ML-DFT-HSE06 predicts that Hf9 Mg6 N16 [No. 12] has a predicted band gap of 1.77 eV.

ML-r2SCAN+rVV10 gives the (131) surface of Zr2Nb4In [Cmmm] a WF of 4.33 eV.

ML-r2SCAN+rVV10 predicts that amorphous In61Ga31Zn8 oxide (remark: a learned potential made the glass) has a formation energy per atom of -1.83 eV per atom.

ML-r2SCAN+rVV10 predicts that amorphous Zr64Hf28Ge8 oxynitride with 43% N (remark: a learned potential made the glass) has an E-modulus of 149 GPa.

ML-DFT-r2SCAN gives Ir1 Pt1 Se1 [No. 194] a heat of formation of 0.11 eV per atom.

ML-DFT-r2SCAN gives GdB3O6 (gadolinium metaborate) [No. 167] a predicted band gap of 4.81 eV.

ML-r2SCAN+rVV10 with HSE06 band edges predicts that the monoclinic TaON (111)/rhombohedral CaSnF6 (01-12) heterojunction has a hole barrier from TaON into CaSnF6 of 4.18 eV.

ML-r2SCAN with HSE06's shift predicts that 76.1SiO2·8Na2O·5.7Y2O3·10.2CaO glass (remark: a learned potential made the glass; this method failed a lab check) has a predicted Tauc band gap of 6.53 eV.

ML-DFT-r2SCAN gives IrSn2 on top of diamond (111) an interfacial energy per unit area (γ_int) of 3.90 J/m2.

ML-DFT-r2SCAN gives Si0.53Mg0.47O0.83N0.467 glass (remark: a learned potential made the glass) a formation energy per atom of -2.21 eV per atom.

ML-HSE06 + SOC gives Zn0.3125Mg0.6875S0.875Se0.125/Cd0.375Zn0.625S, coherently strained to (001)-oriented ZnSe (remark: this method failed a lab check) an electron barrier from Zn0.3125Mg0.6875S0.875Se0.125 into Zn0.625Cd0.375S of -0.66 eV.

ML-r2SCAN+U gives Co2 F22 H4 Na6 V1 [No. 39] a hole effective mass of 30.3 m_0.